## Br10 Cs1 Fr1 Ge4 (C2)
ML-r²SCAN results
electronic dielectric permittivity εel (r2SCAN meta-GGA): 4.82

## Mg6 S5 Se1 (C2/m), Li(Mg) defect
ML-HSE results
remark: further charges may be stable
(-/0) CTL above the VBM: 0.17 eV

## orthorhombic TiGe2 (010)/hexagonal MgMoN2 (10-14) interface, lattice match 2
ML-r2SCAN+rVV10 with HSE06 band edges results
remark: this method failed a lab check
ΦBn: 1.12 eV

## F6 Ge1 Rb2 (P6_3mc)
ML-r²SCAN results
low-frequency dielectric constant: 5.41

## B1 Be2 Cu1 S4 (Amm2)
ML-HSEsol results
low-frequency dielectric constant: 7.4

## Ni3Si/GaN (000-1) Schottky contact
ML-r2SCAN with HSE06 band edges results
remark: this method failed a lab check
ΦBn: 0.70 eV

## Cd2Ge2AsP3 (C2), interstitial Al
an ML model of the study of a defect (r2SCAN, against HSE06's band edges) results
remark: further charges may be stable
energy of formation of the defect with the Fermi energy at the gap centre, in the growth limit that favours it: 3.60 eV

## Ca9Zn26In13Ga18 (Immm)
ML-r²SCAN results
heat of formation: -0.24 eV/atom

## GaSe monolayer in contact with TiSe2
ML-r2SCAN+rVV10 with HSE06 band edges results
remark: this method failed a lab check
ΦBn: 2.05 eV

## In1 Sr3(201) surface (P4_2/n)
ML-r²SCAN results
work function Φ: 2.68 eV

## Ge1 I2 Pr2 (R-3m)
ML-r²SCAN results
incompressibility: 17.4 GPa

## BaSr4Bi2O8 (I4/mmm), O vacancy
ML-HSE results
remark: further charges may be stable
(0/+) CTL above the VBM: 1.32 eV

## K2 Pd2 S6 Zn1 (C2/m)
ML-r²SCAN results
mh: 1.68 mₑ

## a-Y0.6Si0.4O0.38N0.88/Si3Ge
ML-r2SCAN with hybrid band edges results
remark: a learned potential made the glass; this method failed a lab check
electron injection barrier: 1.48 eV

## Ba1 Ge2 O7 Zn2(130) surface (Cmcm), from the bulk band edges
ML-HSE results
VBM depth below vacuum: 7.62 eV

## amorphous B-Al-Ti-O (cation ratio B:Al:Ti = 45:29:26)
ML-r2SCAN+rVV10 results
remark: a learned potential made the glass
mass per unit volume: 2.79 g cm⁻³